ML-r2SCAN+rVV10 with HSE06 band edges gives a V_Cu center in KNa2CuAg2As2 (space group C2/m) (growth conditions giving the lowest defect formation energy) (remark: further charges may be stable) a formation energy with Fermi level in mid gap of 0.75 eV.

ML-r2SCAN with HSE06 band edges gives a Cl_i center in Zn4P6N12S (space group I-43m) (growth conditions giving the lowest defect formation energy) (remark: further charges may be stable) a formation energy with Fermi level in mid gap of 4.63 eV.

ML-r2SCAN+rVV10 with HSE06 band edges gives a N_Se center in Zn2TeSe (space group P3m1) (growth conditions giving the lowest defect formation energy) (remark: further charges may be stable) a formation energy with Fermi level in mid gap of 1.60 eV.

an ML model of the study of a defect (r2SCAN+rVV10, against HSE06's band edges) gives Hf on Sn's site in Sn3O4 (space group P21/c) (remark: further charges may be stable) a defect's formation energy in mid-gap, under the growth that favours it of 0.71 eV.

ML-r2SCAN+rVV10 with HSE06 band edges gives Si on As's site in NaAsS2 (space group R-3) (in the growth that favours it most) (remark: further charges may be stable) a formation energy with Fermi level in mid gap of 1.60 eV.

an ML model of the study of a defect (r2SCAN, against HSE06's band edges) predicts that a Ti_Ta center in Cu3TaSe4 (space group P-43m) (remark: further charges may be stable) has a defect's formation energy in mid-gap, under the growth that favours it of -0.29 eV.

ML-r2SCAN+rVV10 with HSE06 band edges predicts that an In_Y center in YIn2GaS6 (space group P21/m) (growth conditions giving the lowest defect formation energy) (remark: further charges may be stable) has a formation energy with Fermi level in mid gap of 0.43 eV.

ML-r2SCAN with HSE06 band edges gives a F_O center in BaAs2O6 (space group C2/c) (growth conditions giving the lowest defect formation energy) (remark: further charges may be stable) a formation energy with Fermi level in mid gap of 0.70 eV.

an ML model of the study of a defect (r2SCAN+rVV10, against HSE06's band edges, with one trapped carrier's self-interaction removed) predicts that a N_Te center in Mg2CdBe2Te5 (space group P21) (remark: further charges may be stable) has a defect's formation energy in mid-gap, under the growth that favours it of 1.83 eV.

ML-r2SCAN with HSE06 band edges predicts that Sb on As's site in BeZnSi2As4 (space group I-4) (in the growth that favours it most) (remark: further charges may be stable) has a formation energy with Fermi level in mid gap of 0.37 eV.

ML-r2SCAN+rVV10 with HSE06 band edges predicts that Br on S's site in BiCuS2 (space group Pnma) (in the growth that favours it most) (remark: further charges may be stable) has a formation energy with Fermi level in mid gap of 0.63 eV.

ML-r2SCAN+rVV10 with HSE06 band edges gives a Hg_Al center in Al3GaAs4 (space group P-43m) (growth conditions giving the lowest defect formation energy) (remark: further charges may be stable) a formation energy with Fermi level in mid gap of 0.60 eV.